Rough figures, taken from calculations and perturbed at random

At the approximate HSE06 level, Li on interstitial sites [+1] in Al2O3 (θ-phase) shows a long-range migration barrier (along [0 1 0]) of 0.75 eV.